Machine-learning estimates, not calculations

{"compound": "R3̄m Y₂C(101̄4)/Pm3̄m RuAl(111) junction", "method": "surrogate r²SCAN+rVV10", "work of separation [J/m²]": 3.82}
{"compound": "Pm3̄m ScAl₃(110)/Cmcm ScGe₂(021) junction", "method": "surrogate r²SCAN+rVV10", "work of separation [J/m²]": 2.46}
{"compound": "Fm3̄m CoSi₂(111)/I4/mcm Mo₅Ge₃(110) junction", "method": "surrogate r²SCAN+rVV10", "work of separation [J/m²]": 3.49}
{"compound": "Pm3̄m ZrIr₃(110)/P6̄m2 WC(101̄0) junction", "method": "surrogate r²SCAN+rVV10", "work of separation [J/m²]": 5.27}
{"compound": "AgMg(110) on a rock salt-type MgO(110) substrate", "method": "surrogate r²SCAN+rVV10", "remark": "this method failed a lab check: a work of adhesion's change between two substrates", "work of separation [J/m²]": 1.67}
{"compound": "Fdd2 Ba₃P₄(110)/Pnnm FeAs₂(101) junction", "method": "surrogate r²SCAN+rVV10", "work of separation [J/m²]": 1.12}
{"compound": "Im3̄m K(111)/P6/mmm ThNi₂(101̄0) junction", "method": "surrogate r²SCAN+rVV10", "work of separation [J/m²]": 1.27}
{"compound": "P6₃mc CdBr₂(0001) [4H polytype]/Pnma SrY₂O₄(100) junction", "method": "surrogate r²SCAN+rVV10", "work of separation [J/m²]": 0.31}
{"compound": "Im3̄m Na(100)/Fm3̄m Rh(111) junction", "method": "surrogate r²SCAN+rVV10", "work of separation [J/m²]": 1.67}
{"compound": "C2 Ni₅Ge₃(100)/F4̄3m BP(110) junction", "method": "surrogate r²SCAN+rVV10", "remark": "this method failed a lab check: work of separation", "work of separation [J/m²]": 2.52}
{"compound": "Pm3̄m LaZn(111)/C2/m MgV₂O₆(001) junction", "method": "surrogate r²SCAN+rVV10", "remark": "this method failed a lab check: work of separation", "work of separation [J/m²]": 2.26}
{"compound": "Fm-3m Rh(111) on I4/mcm Ta5Ge3(110)", "method": "surrogate r²SCAN+rVV10", "work of separation [J/m²]": 5.32}
{"compound": "Pm3̄m SrMg(100)/Fm3̄m Rb₂Se(111) junction", "method": "surrogate r²SCAN+rVV10", "remark": "this method failed a lab check: work of separation", "work of separation [J/m²]": 0.55}
{"compound": "Pnma IrGe(011)/P6₃/mmc Ti(101̄1) junction", "method": "surrogate r²SCAN+rVV10", "work of separation [J/m²]": 4.5}
{"compound": "P6₃/mcm Mn₅Ge₃(101̄0)/Pnma CoB(001) junction", "method": "surrogate r²SCAN+rVV10", "work of separation [J/m²]": 3.28}
{"compound": "Pm-3m YPd3(110) on Pm-3n Mo3Ga(110)", "method": "surrogate r²SCAN+rVV10", "work of separation [J/m²]": 4.36}
{"compound": "Fm3̄m SrF₂(110)/P2₁/c LaTaO₄(100) junction", "method": "surrogate r²SCAN+rVV10", "work of separation [J/m²]": 1.65}
{"compound": "Au(001) on a N-terminated ε-Fe2N-type Ta₂N(0001) substrate", "method": "surrogate r²SCAN+rVV10", "remark": "this method has passed no lab check, and failed one on pairs that react", "work of separation [J/m²]": 1.53}
{"compound": "Fd3̄m ZrW₂(111)/R3m InSe(0001) junction", "method": "surrogate r²SCAN+rVV10", "remark": "this method failed a lab check: work of separation", "work of separation [J/m²]": 2.25}
{"compound": "P6/mmm YSi2(11-20) on Pnma PbBr2(001)", "method": "surrogate r²SCAN+rVV10", "remark": "this method failed a lab check: work of separation", "work of separation [J/m²]": 0.52}
{"compound": "I4₁/amd YSi₂(103)/Fm3̄m Pd(110) junction", "method": "surrogate r²SCAN+rVV10", "work of separation [J/m²]": 4.13}
{"compound": "Mg(0001) on KBr(001) (rock salt structure)", "method": "surrogate r²SCAN+rVV10", "remark": "this method failed a lab check: a work of adhesion's change between two substrates", "work of separation [J/m²]": 0.19}
{"compound": "Sb(0001) on a TiAl-terminated antiperovskite-type Ti₃AlN(001) substrate", "method": "surrogate r²SCAN+rVV10", "remark": "this method has passed no lab check, and failed one on pairs that react", "work of separation [J/m²]": 1.64}
{"compound": "R3̄m Pt₃Te₄(0001)/P6₃22 BaAl₂O₄(0001) junction", "method": "surrogate r²SCAN+rVV10", "remark": "this method failed a lab check: work of separation", "work of separation [J/m²]": 0.46}